Approximate values: calculated results with some random noise added.

In the case of Al0.8125Ga0.1875As0.6875P0.3125/Al0.5625Ga0.4375As0.3125P0.6875 on In0.375Al0.625P(001), the conduction band offset ΔEc (positive if lower in Al0.8125Ga0.1875As0.6875P0.3125) from approximate HSE06 with spin–orbit coupling is -0.12 eV.
For reference, the approximate r²SCAN+rVV10 unrelaxed W_sep for Pd(111)/TiS3 monolayer (remark: the sheet didn't stay whole) is about 2.02 J/m^2.
If approximate PBE0 is used for a defect pair of a substitutional Mg impurity at the Zr site and a substitutional F impurity at the O site in baddeleyite (zirconium oxide) (remark: the host may rearrange around F_O–Mg_Zr(+1)), the resulting charge-state transition level (+/−) referenced to the VBM is about 1.0 eV.
Applied to an interfacial Be impurity occupying the Al, Ga or In site in the In0.5Al0.5P-on-In0.5Ga0.5P(001) heterostructure (0.78 x 10^14 cm^-2), approximate DFT (r2SCAN) gives the segregation energy from bulk In0.5Al0.5P as about -0.2 eV.
Note on S on O's site next to S on O's site in β-Ga2O3 (C2/m) (remark: S_O–S_O(+4) may not be converged; the host may rearrange around S_O–S_O(+4)): charge-state transition level (4+/2+) referenced to the VBM with approximate hybrid DFT (HSE06) is 0.46 eV.
Based on approximate hybrid DFT (HSE06), the pairing energy (neutral pair from neutral constituents, positive = bound) for a defect pair of the H interstitial and a substitutional As impurity at the N site in alpha-gallium(III) nitride is estimated at about 0.43 eV.
Estimated maximum E_saddle among steps that move the dopant for Sn migration by the vacancy mechanism in MgO (Fm-3m, rock-salt, on Mg's site, paired with a vacancy of Mg, charge 0) (approximate DFT (r2SCAN)): 3.22 eV.
Result for Hf on Al's site next to Zn on Al's site in wurtzite AlN (P63mc) (remark: at or just beyond a band edge in HSE06), approximate hybrid DFT (HSE06) level, charge-state transition level (−/2−) under the CBM: -0.9 eV.
With approximate PBE0, the pairing energy ((C_B-Va_B)^2- from C_B^+ + Va_B^3-, positive = bound) for a defect pair of a vacant B site and a substitutional C impurity at the B site in cubic boron nitride (remark: v_B(-3) may not be converged) is 2.33 eV.
[approximate DFT (r2SCAN)] The Gibbs free energy of grain boundary segregation for Sb dissolved in Ni at 600 K is about -0.8 eV.
Result for a film of RuO2 on 3C-SiC(110) (remark: this method failed its lab check), approximate r²SCAN with HSE06 band edges level, barrier height ΦBp: about 0.72 eV.
If approximate DFT (r2SCAN) is used for Pb in place of Ge or Si at the interface of Ge on Si(111) (1.95×10¹⁴ per cm²), the resulting energy on the substitutional site in the first atomic layer of Si relative to the main interface site is 0.01 eV.
The short answer is that the approximate hybrid DFT (HSE06) migration energy (Em) parallel to [0 0 1] for Ni migration by the interstitial mechanism in GeO2 (P42/mnm, rutile, charge +2, unpaired electrons: 2) (remark: By the program's test, r2SCAN's top is a crossing of two electronic states, and not a smooth saddle) is about 1.1 eV.
Checked the approximate DFT (r2SCAN) dopant energy when replacing phosphorus in the seventh atomic layer on the In0.5Ga0.5P side, referenced to the principal interface site for bismuth occupying the phosphorus site at the boundary between the In0.5Al0.5P layer and the underlying In0.5Ga0.5P(001) (1.55 x 10^14 cm^-2) and got about 0.00 eV.
Here the pairing energy ((Va_O-Va_Y)^- from Va_O^2+ + Va_Y^3-, positive = bound) for an yttrium–oxygen divacancy in cubic yttrium(III) oxide (Ia-3, no. 206) is given by approximate hybrid DFT (HSE06) as about 3.16 eV.
With approximate r²SCAN+rVV10 with HSE06 band edges, the conduction band offset ΔEc (positive if lower in PtTeSe) for BiOCl/PtTeSe bilayer is -0.29 eV.
The approximate r²SCAN+rVV10 with HSE06 band edges value of the valence band offset ΔEv (positive if lower in CdI2) for CdI2/PtSe2 bilayer (remark: this method failed a lab check: barrier for holes) is about 0.53 eV.
